Machine-learning estimates for possibly hypothetical materials

We ran ML-r²SCAN on orthorhombic BeO4RbV in Pna21, No. 33 (for T = 300 K) and found that its heat-capacity-weighted anharmonic phonon linewidth as a percentage of frequency is 5.23. We ran ML-r²SCAN on trigonal CaIInO6 in P-31c, No. 163 and found that its vibrational free energy at 298 K is 44 meV per atom.